# Output of a DFT surrogate for possibly hypothetical materials

Calculations on Sc₃TbO₆ (Pbcn) with ML-r²SCAN, quasi-harmonic to first order yield a r2SCAN-calculated average linear thermal expansivity at T = 300 K of 8.0 ppm/°C.
With ML-DFT (r2SCAN), we obtain for LuScO₃ (Pnma) a direction-averaged coefficient of linear thermal expansion (CLTE) at 300 K of 7.7 ppm/°C.